Estimates, from a fitted model

ML-estimated a-axis lattice constant [Å]:
I4/mmm CeCuAu2 4.367
Fm-3m Mn0.98Co2Cu0.02Ni 4.022
R-3m RbEuSe2 4.343
Fd-3m Yb2MgO4 8.02
P4/nmm TbFePO 3.823
Pm-3m Y3InN 4.778
Fm-3m Sn0.1Ca0.9S 7.53
I4/mcm InSe5Sb2 6.288
I4/mmm BaSbTe2I 6.127
I-42m Tl2CoGeTe4 8.25
P4/n CoSmH4BrO4 6.97
P4/nmm CeZn0.784Cd0.016Sb2 4.793
P63/mmc SrSn2.9In0.1 7.40
Fd-3m Si0.92Sb0.08 7.71
P63/mmc Mg5Zr 6.42
P4/nmm Mg2ZnGaSO3 3.656
P63/mmc Mn2RhC 3.184
R-3m K4Fe7Ge2 5.158
P63/mmc Li2OsSi3 6.57
Fm-3m Au0.07Pd0.93 6.255
R3m TlBrO3 6.297
I-4m2 KMgS2 4.985
F-43m Gd4Pd1.41Mg0.59 10.16
P6/mmm CaMn9Co2 7.05